Estimates, from a fitted model

Columns: ML-estimated atomic volume Ω [Å³]; ML-estimated rigidity modulus [GPa]; ML-estimated formation enthalpy [eV/atom]
Zn0.87Cd0.13Se (F-43m): 23.4 26 -0.84
Pr$_2$Co$_{12}$As$_7$: 14.01 68 -0.50
Rb$_2$NdGaSi$_4$O$_{12}$: 15.07 38 -3.04
RbAsH$_2$O$_4$: 14.18 13 -1.54
Ca$_4$TmTe(BTe$_3$)$_3$: 29.3 14 -0.91
Zn$_{0.96}$Cd$_{0.04}$Se: 22.9 28 -0.85
Ni$_2$InAlP$_2$O$_{10}$: 10.82 66 -2.33
FeCu4BiAlNi6: 12.50 56 -0.12